{"formula": "W(110) coating on SnO(001)", "xc": "ML-r2SCAN+rVV10", "remark": "this method failed a lab check", "reversible work per unit area to separate the interface into two free surfaces [J/m²]": 1.85}
{"formula": "Cu(001) on ZrSi(111) (FeB structure)", "xc": "ML-r2SCAN+rVV10", "remark": "this method failed a lab check", "reversible work per unit area to separate the interface into two free surfaces [J/m²]": 3.03}